Estimates for ideal, clean interfaces

With estimated r2SCAN+rVV10, we obtain for hexagonal ZrB$_2$(0001) on top of tetragonal CuAu(101) a work of separation (WoS) of 3.8 J/m^2.

Calculations on cubic RhSi(110) on top of body-centered tetragonal In(110) with estimated r2SCAN+rVV10 yield a work of separation (WoS) of 1.56 J/m^2.

With estimated r2SCAN+rVV10, we obtain for cubic C(100) on top of monoclinic SrAl$_4$O$_7$(001) a work of separation (WoS) of 2.46 J/m^2.

Calculations on pyrite-type PdAs$_2$(110) on top of cubic CoCr$_2$O$_4$(110) with estimated r2SCAN+rVV10 (remark: this method failed a lab check: work of separation) yield a work of separation (WoS) of 1.43 J/m^2.